Neural-network predictions for real and hypothetical materials (not calculations).

With ML-r2SCAN+rVV10, we obtain for Zn4MnTe4Se (120) (I-4, No. 82) a predicted surface electronic gap of 1.7 eV. With ML-DFT-r2SCAN, we obtain for Nb6PN (P222) a reflectance at 450 nm of 56 %. With ML-DFT-r2SCAN, we obtain for SrLaRu2Sn2 (P4mm, No. 99) an absorption cross section per unit volume of a small sphere in water from 700 to 1350 nm of 4.8 μm²/μm³. Calculations on Ti4CoIr (I4_1md, No. 109) with ML-DFT-r2SCAN yield an imaginary part of the dielectric constant due to interband transitions at 0.75 eV of 43.